Formula, Symmetry, System, Functional, Remark, Result
amorphous Sc0.72Ta0.28O1.78, -, -, ML-r2SCAN+rVV10, a learned potential made the glass, ρ 5.5 g/cm^3
MoAuTe, "P1, #1", -, ML-r²SCAN, -, G 22 GPa
1L-WSi2N4 in contact with ZrSiTe, -, -, ML-r2SCAN+rVV10, -, work per unit area to rigidly separate the interface 0.3 J/m2
AgInSe₂, #122, "Tb atom occupying an In lattice site, at the defect's most favorable μ limit", ML-r2SCAN+rVV10 with HSE06 band edges, further charges may be stable, energy of defect formation with the Fermi level at the gap centre 1.1 eV